Ni2Cd2SrBaO6 (No. 12) by ML-r2SCAN and HSE06 → high-frequency dielectric constant 4.39
AcSeO4 (I41/amd) by ML-r2SCAN+U → bulk modulus 84 GPa
a-As0.4Te0.36Ge0.24 by ML-r²SCAN (remark: a learned potential made the glass) → low-frequency dielectric constant 20.6
AuCuSc2O4 (No. 123) by ML-r²SCAN (remark: without LO-TO splitting) → ω_max(Γ) 695 1/cm